Machine-learning estimates, not calculations

Within ML-predicted r²SCAN+rVV10, Fd-3m LiGa(111) deposited on Fm-3m KCl(100) (remark: this method failed a lab check: work of separation) is found to have a work of interfacial separation of 0.28 J m-2. Im-3m V(110) deposited on P6422 TaSi2(0001) was studied in ML-predicted r²SCAN+rVV10, where its work of interfacial separation equals 5.51 J m-2. Within ML-predicted r²SCAN+rVV10, Pnma Nb2C(100) on Im-3m Cr(100) is found to have a work of interfacial separation of 3.45 J m-2. Within ML-predicted r²SCAN+rVV10, P4/mmm MnPt(110) deposited on Pm-3m BaMoO3(110) is found to have a work of interfacial separation of 1.72 J m-2.